Estimates for ideal, clean interfaces

{"compound": "trigonal Ti6O(10-10)/orthorhombic Mo2C(010)", "method": "ML-estimated r²SCAN+rVV10", "W_sep [J/m^2]": 6.34}
{"compound": "D022 NbGa3(101)/hexagonal BN(0001)", "method": "ML-estimated r²SCAN+rVV10", "remark": "this method failed a lab check: work of separation", "W_sep [J/m^2]": 0.33}
{"compound": "orthorhombic BaPdS2(110)/cubic CdS(110)", "method": "ML-estimated r²SCAN+rVV10", "W_sep [J/m^2]": 0.59}
{"compound": "cubic LaRu2(110)/tetragonal CoPt(101)", "method": "ML-estimated r²SCAN+rVV10", "W_sep [J/m^2]": 3.66}
{"compound": "Fm-3m NdTe(100) on Fd-3m Ca2Ta2O7(100)", "method": "ML-estimated r²SCAN+rVV10", "remark": "this method failed a lab check: work of separation", "W_sep [J/m^2]": 1.05}
{"compound": "Fm-3m TbAs(100) on P63/mcm Y5Ge3(10-10)", "method": "ML-estimated r²SCAN+rVV10", "W_sep [J/m^2]": 1.84}
{"compound": "Fm-3m Ir(110) on P43212 Cu2S(101)", "method": "ML-estimated r²SCAN+rVV10", "remark": "this method failed a lab check: work of separation", "W_sep [J/m^2]": 2.97}
{"compound": "hexagonal Sr(10-10)/cubic SrF2(111)", "method": "ML-estimated r²SCAN+rVV10", "remark": "this method failed a lab check: work of separation", "W_sep [J/m^2]": 0.5}